Within ML-HSE06+D3, Ag6Ga2In6Te9Se6 [C2, No. 5] is found to have an estimated band-gap energy of 1.1 eV.

a Ti2SiB2(10-10) slab [P-6m2, No. 187] was studied in ML-DFT-r2SCAN, where its electron work function equals 4.1 eV.